| Crystal | Symmetry | Theory | Remark | Predicted band gap [eV] |
|---|---|---|---|---|
| K2Y2Bi2S | I4/mmm | ML-HSE06 | - | 0.07 |
| Ac2MgSnO6 | P21/c | an ML model of an optimally tuned hybrid with spin-orbit coupling | - | 6.37 |
| BaRhZnIn | R3m | ML-HSE06 | - | 0.00 |
| Na6SnCl8 | Fm-3m | ML-HSE06 | - | 4.26 |
| Na2ZnSn2S6 | Fdd2 | ML-HSE06 | - | 3.15 |
| Ho2S3 | Pnma | ML-HSE06 | 4f levels left out | 1.26 |
| Pd8Cu7Tl3 | Amm2 | ML-HSE06 | - | 0.00 |
| HfSe | P63/mmc | ML-HSE06 | - | 0.00 |
| BP3O6N2 | C2 | ML-HSE06 | - | 7.55 |
| DyLuCu2O4 | P2/m | ML-HSE06 | 4f levels left out | 3.79 |
| TiB2 | P63/mmc | ML-HSE06 | - | 0.00 |
| Sc12ZnPt4Rh2 | P4mm | ML-HSE06 | - | 0.00 |
| NaCaRe2Cl2O8 | C2 | an ML model of an optimally tuned hybrid with spin-orbit coupling | - | 3.72 |
| In2Al2SnSb2Te | P21212 | ML-G0W0 with spin-orbit coupling | - | 0.96 |
| GdBi3S6 | C2/c | ML-HSE06 | - | 2.14 |
| RbBaAlH6 | F-43m | ML-HSE06 | - | 3.53 |
| NaHfNbSe4 | P1 | ML-HSE06 | - | 0.75 |
| Sr2MgWO6 | R-3m | ML-G0W0 with spin-orbit coupling | - | 4.87 |
| K3Rb2MnP9 | Fmmm | ML-HSE06 | - | 1.31 |
| Ga2Pt2O7 | Imma | ML-HSE06 | - | 2.98 |
| Ga2S3 | Imm2 | ML-DD-r²SCANH | - | 3.11 |
| NaLiPaCl6 | P-31c | ML-HSE06 | - | 3.44 |
| ordered BaSrTa0.5Nb0.5CuO6 | P21 | ML-HSE06 | - | 1.82 |
| Nd3S2Cl5 | Pnma | ML-HSE06 | 4f levels left out | 4.08 |
| BaBi2O6 | P-31m | an ML model of an optimally tuned hybrid with spin-orbit coupling | - | 3.43 |
| KGaGe2Cl8 | P-1 | ML-HSE06 | - | 4.50 |
| Cs2MnSiS4 | Fddd | ML-HSE06 | - | 3.76 |
| SrYbH2Cl2 | P4mm | ML-HSE06 | - | 2.63 |
| Li13Mg3 | Amm2 | ML-HSE06 | - | 0.00 |
| TlTa3O9 | P21/m | ML-DD-RSH-CAM with spin-orbit coupling | - | 4.03 |
| Sr4GeTeS | I212121 | ML-G0W0 with spin-orbit coupling | - | 1.50 |
| Li2SnP6O18 | P1 | ML-DD-r²SCANH with spin-orbit coupling | - | 8.89 |